formula; functional; remark; electron barrier from the first layer into the second [eV]
LaInO3/BaSnO3 heterojunction (substrate: PbZr0.75Sn0.25O3(001)); an ML model of a dielectric-dependent hybrid with spin–orbit coupling; this method failed a lab check; -2.35
SrHfO3/Sr0.5Ca0.5Hf0.75Sn0.25O3 on GdScO3(001); an ML model of a dielectric-dependent hybrid with spin–orbit coupling; this method failed a lab check; 0.27